Estimated by a model fitted to DFT

formula & theory & work per unit area to separate the interface into two free surfaces [J m⁻²] \\
\hline
Cu(110) on a Fe3Al(110) substrate & surrogate r2SCAN+rVV10 & 3.5 \\
hexagonal MoS2(0001) on an InVO4(010) substrate & surrogate r2SCAN+rVV10 & 0.4 \\